# Learned estimates of DFT results (not calculations)

When the monoclinic SrSiO3(100)/SiO2(100) (P4_12_12) interface, coincidence cell 2 is calculated with ML-r²SCAN+rVV10 with HSE06 band edges, the valence band offset ΔEv (positive if lower in the substrate) is 1.2 eV. When F-43m BAs(111)B on P-3m1 Ho2O2Se(0001) is calculated with ML-r²SCAN+rVV10 with HSE06 band edges (remark: 4f levels left out), the valence band offset ΔEv (positive if lower in the substrate) is 1.5 eV. We ran ML-r²SCAN+rVV10 with HSE06 band edges on the cubic Y2O3(110)/cubic YN(100) interface, coincidence cell 2 and found that its valence band offset ΔEv (positive if lower in the substrate) is -2.7 eV. When Fd-3m Ge(110) on R-3m RbDyS2(11-20) is calculated with ML-r²SCAN+rVV10 with HSE06 band edges (remark: 4f levels left out), the valence band offset ΔEv (positive if lower in the substrate) is 2.3 eV.